compound & space group & theory & estimated bandgap energy [eV] \\
\hline
VZnSb4 & Pmmm & ML-r2SCAN meta-GGA & 0.00 \\
Li$_4$Pt$_9$H$_{27}$ & P$\bar{3}$m1 & ML-r2SCAN meta-GGA & 0.00 \\